crystal & symmetry & system & method & lattice thermal conductivity [W m⁻¹ K⁻¹] \\
\hline
Na$_{5}$SrNbP$_{4}$ (sodium strontium niobium phosphide) & Cc & at 300 K & ML-r²SCAN & 1.31 \\
Ag16RhB15O32 & P1 & at 300 K & ML-r²SCAN & 0.80 \\
Mg4ZnS5 & I-4m2 & at 300 K & ML-r²SCAN & 17.2 \\
Ag2ScInO4 & P-3m1 & at 300 K & ML-r²SCAN & 19.9 \\
K4Rb4Te6At5Rh3 & P42/mmc & at 300 K & ML-r²SCAN & 0.46 \\
Cd$_{2}$SnSe$_{2}$S & P2 & at 300 K & ML-r²SCAN & 1.35 \\
SnCdTe$_{2}$ (tin cadmium telluride) & Pm & at 300 K & ML-r²SCAN+rVV10 & 1.27 \\
Sc$_{2}$PtVO$_{6}$ (scandium platinum vanadium oxide) & R3 & at 300 K & ML-r²SCAN+U & 7.9 \\
dicesium trisulfide & Cmc2$_{1}$ & at 300 K & ML-r²SCAN+rVV10 & 0.63 \\
Mg2Ho(BO3)2Cl & P21/m & at 300 K & ML-r²SCAN & 3.16 \\
SrCaTi$_{2}$Hf$_{2}$O$_{10}$ & P1 & at 300 K & ML-r²SCAN & 2.54 \\
BNbO4 & Pbcn & at 300 K & ML-r²SCAN & 10.4 \\
Tl$_{2}$PuSe$_{3}$ (thallium plutonium selenide) & C2/m & at 300 K & ML-r²SCAN+rVV10 & 0.60 \\
Be$_{3}$CdSn$_{6}$Hg$_{2}$As$_{12}$ & C2/c & at 300 K & ML-r²SCAN & 3.05 \\
mercuric chloride & Pbcn & at 300 K & ML-r²SCAN & 0.53 \\
cadmium bromide & R$\bar{3}$m & at 300 K & ML-r²SCAN+rVV10 & 1.82 \\
LuMoN$_{3}$ (lutetium molybdenum nitride) & C2/c & at 300 K & ML-r²SCAN & 5.3 \\
Mg$_{2}$OS & Cm & at 300 K & ML-r²SCAN & 12.6 \\
Na$_{6}$CoO$_{4}$ (sodium cobalt oxide) & P4$_{2}$/nmc & at 300 K & ML-r²SCAN+U & 2.78 \\
CsRbAu$_{2}$F$_{8}$ (cesium rubidium gold fluoride) & P2$_{1}$ & at 300 K & ML-r²SCAN & 0.47 \\
PbDy2MnO5 & Pnma & at 300 K & ML-r²SCAN+U & 2.67 \\
Rb$_{5}$O$_{2}$F & Cmcm & at 300 K & ML-r²SCAN & 0.76 \\
Sc2O2(ZrO3) & P21/c & at 300 K & ML-r²SCAN+U & 4.3 \\
gallium(III) sulfide & R$\bar{3}$c & at 300 K & ML-r²SCAN & 2.89 \\